| crystal | symmetry | case | theory | remark | result |
|---|---|---|---|---|---|
| amorphous Zn74Si15W11 oxide | - | - | ML-r2SCAN+rVV10 | a learned potential made the glass | energy of formation from the elements -1.97 eV atom⁻¹ |
| InScS2 | C2/m | Sc(i) | ML-r2SCAN+rVV10 with HSE06 band edges | further charges may be stable | (+/0) CTL above the VBM 0.86 eV |
| RuNb4Te8 | P63/mmc | - | ML-r2SCAN | - | incompressibility 68 GPa |
| Ba3Sr on amorphous ZrO2 | - | - | ML-r2SCAN | a learned potential made the glass | work of separation with slabs frozen at the interface geometry 2.99 J/m² |
| amorphous Al0.63Si0.19Sc0.18O1.6 | - | - | ML-r2SCAN | a learned potential made the glass | predicted electronic band gap taking tail states into account 4.29 eV |
| SnRh6Si2 (11-21) surface | P-6 | - | ML-RPBE | - | RPBE adsorption energy of C 1.83 eV |
| amorphous Al0.53Hf0.44Zr0.03O1.73 | - | - | ML-r2SCAN+rVV10 | a learned potential made the glass | energy of formation from the elements -3.48 eV atom⁻¹ |
| ZrInSbO6 | P-1 | - | ML-r2SCAN | - | static k value 15.7 |
| amorphous Sr0.49Ta0.27Si0.24O1.65 | - | - | ML-r2SCAN | a learned potential made the glass | form. energy -3.17 eV atom⁻¹ |
| Cr3Al2CuO8 (11-20) surface | R3m | - | ML-RPBE | - | RPBE adsorption energy of C 3.46 eV |
| WC(11-20)/CaMg2Bi2(10-11) interface | - | - | ML-r2SCAN+rVV10 with HSE06 band edges | this method failed a lab check | electron Schottky barrier 0.59 eV |
| Cu13Mg3AsO12 | R-3c | - | ML-r2SCAN | - | electronic part of the relative permittivity at the r²SCAN level 7.43 |